Please note that all values here are machine-learned estimates of the indicated method's results, not actual calculations or measurements. Some random noise has been added.

The short answer is that the ML-predicted HSE06 neutral-interstitial binding energy for the H_i defect bound to the S3V cluster in diamond-cubic Ge (Fd-3m) is 1.80 eV.
Question: For a film of Al(111) on LaB6(111) with a sheet density of 1.0e15 O atoms per cm² at the interface (remark: this method has passed no lab check, and failed one on pairs that react), what is the relaxed work of separation (cost per unit area of detaching the film, with the impurity on the more favourable face) in ML-predicted r2SCAN+rVV10? Answer: 0.5 J m-2.
Going by ML-predicted HSE06, the association energy (> 0 is attractive) for neutral defects for Br on As's site next to interstitial Cl in cubic BAs (F-43m) should be 2.5 eV.
Q: What is the ML-predicted HSE06 E$_{b}$ for neutral defects (isolated defects minus complex) for the Zr interstitial next to the O interstitial in diamond cubic elemental silicon? A: 0.5 eV.
